Estimates for ideal, clean interfaces

Compound & Functional & Remark & Work of separation [J/m²] \\
\hline
film of yttrium diboride (10-11) (P6/mmm) on silver(110) (Fm-3m) & ML-predicted r2SCAN+rVV10 & - & 2.03 \\
film of neodymium(0001) (P6_3/mmc) on barium orthoplumbate (001) (I4/mmm) & ML-predicted r2SCAN+rVV10 & this method failed a lab check: work of separation & 3.42 \\
P-3m1 Ta2C(0001) on P63/mmc Ti3SiC2(0001) & ML-predicted r2SCAN+rVV10 & - & 6.09 \\
P4/mmm NbIr(101) on Pbcn Mo2C(010) & ML-predicted r2SCAN+rVV10 & - & 4.59 \\
film of scandium trialuminide (110) (Pm-3m) on lanthanum oxytelluride (103) (I4/mmm) & ML-predicted r2SCAN+rVV10 & this method failed a lab check: work of separation & 1.12 \\
cerium(001)/S-terminated 211 MAX-structured Ti2SC(0001) interface & ML-predicted r2SCAN+rVV10 & this method has passed no lab check, and failed one on pairs that react & 3.21 \\
film of YCo5(10-10) (P6/mmm) on molybdenum monocarbide (10-10) (P-6m2) & ML-predicted r2SCAN+rVV10 & - & 4.46 \\
film of vanadium(110) (Im-3m) on cesium(111) (Im-3m) & ML-predicted r2SCAN+rVV10 & - & 0.72 \\
Pnma LaAsTe(101) on I4/mmm Ba2ZrO4(001) & ML-predicted r2SCAN+rVV10 & - & 0.85 \\
I4/mcm CuAl2(101) on Pm-3m AuZn(111) & ML-predicted r2SCAN+rVV10 & - & 2.35 \\
film of thorium monoselenide (100) (Fm-3m) on tin dioxide (100) (P4_2/mnm) & ML-predicted r2SCAN+rVV10 & this method failed a lab check: work of separation & 3.06 \\
film of boron nitride (111)A (F-43m) on zinc telluride (111)B (F-43m) & ML-predicted r2SCAN+rVV10 & - & 1.18 \\
film of CaAg(010) (Cmcm) on LuIr2(111) (Fd-3m) & ML-predicted r2SCAN+rVV10 & - & 2.86 \\
film of thorium mononitride (100) (Fm-3m) on MnGa(001) (P4/mmm) & ML-predicted r2SCAN+rVV10 & - & 2.28 \\
film of LaPb3(110) (Pm-3m) on Ti2Se(100) (Pnnm) & ML-predicted r2SCAN+rVV10 & - & 2.14 \\
C2/m NbAs2(20-1) on P-3m1 CaZn2P2(0001) & ML-predicted r2SCAN+rVV10 & this method failed a lab check: work of separation & 0.96 \\